Estimated by a model fitted to DFT

Task: estimate the estimated HSE06 result for a defect pair of Cu at an interstitial site and N at an interstitial site in Si.
Answer: pair binding energy (neutral defects, positive = bound) 1.65 eV

Task: estimate the ML-estimated HSE06 result for migration of the Re interstitial in Al2O3 [C2/m] (θ-phase, q = +1).
Answer: migration barrier 1.24 eV

Q: What does ML-predicted HSE06 give for Be on Hf's site next to C on O's site in monoclinic HfO2 [P21/c] (remark: shallow levels aren't counted)?
A: The (4-/0) defect level below the bottom of the conduction band is 1.69 eV.

Task: estimate the ML-estimated r²SCAN result for V_C-mediated Cu_C diffusion in SiC [P6_3mc] (4H, q = +1).
Answer: migration barrier 3.98 eV

Task: estimate the surrogate HSE06 result for Mo on Ga's site next to Zn on Ga's site in wurtzite GaN [P63mc] (remark: shallow levels aren't counted).
Answer: (0/+) defect level above the top of the valence band 1.99 eV